CuSe$_2$(010) on YScO$_3$(001), coincidence cell 2 by ML-r²SCAN+rVV10 (remark: this method failed a lab check) -> interface separation energy 0.7 J m⁻²
Ba<sub>2</sub>Mg<sub>2</sub>N<sub>4</sub>Th (space group P3<sub>2</sub>, trigonal) by ML-r2SCAN meta-GGA -> bulk elastic modulus 87 GPa
amorphous Sb78Sc22 oxynitride with 9% N by an ML model of a learned potential -> density ρ 4.8 g cm⁻³
amorphous SiO2/HfO2 with an oxide layer of 50% Na and 50% Yb by ML-r2SCAN meta-GGA (remark: a learned potential made the glass; this method failed a lab check; the HfO2 is largely crystalline) -> gate threshold voltage shift -1.03 V